Values estimated by a neural network for materials that may not exist.

[ML-DFT (r2SCAN)] LiAl2PN4 (#3): effective mass (holes) = 1.88 m_0
[ML-DFT (r2SCAN)] La2Si2O7 (#62): effective mass (holes) = 4.1 m_0
[ML-DFT (r2SCAN)] Sr2SnSiN4 (#82): effective mass (holes) = 1.56 m_0
[ML-r2SCAN+rVV10] CaAsTe3 (#1): effective mass (holes) = 1.01 m_0
[ML-DFT (r2SCAN)] KThTcN4 (P21/m): effective mass (holes) = 4.8 m_0
[ML-DFT (r2SCAN)] K3CoO2 (Pnma): effective mass (holes) = 28.0 m_0
[ML-r2SCAN+rVV10] Mg4Al8GeBiTe13 (#35): effective mass (holes) = 1.50 m_0
[ML-r2SCAN+rVV10] O10H6CdN12 (#141): effective mass (holes) = 11.8 m_0